Properties predicted by machine learning for known or invented materials

We ran ML-r²SCAN on NZn in Cmcm, No. 63 and found that its 400–700 nm absorption cross section per volume of a sphere in water in the small-particle limit is 16 μm²/μm³.
We ran ML-r2SCAN+rVV10 on C₃₀H₃₂N₆O₂ in P1̄, No. 2 and found that its DOS effective mass m*_DOS (holes) is 9 mₑ.
We ran ML-r²SCAN on Sr₂RhSn₂ in C2/m, No. 12 and found that its reflectivity (450 nm) is 44 %.
We ran ML-rev-vdW-DF2 on PuZn₅SnSe₄S₄ in Pnma, No. 62 and found that its volume per atom is 23 Å^3/atom.